Calculated results with some random noise added

With approximate HSE06, we obtain for the Zr_Hf-V_O pair in monoclinic HfO2 a ε(+2/+1) − E_V of 4.03 eV.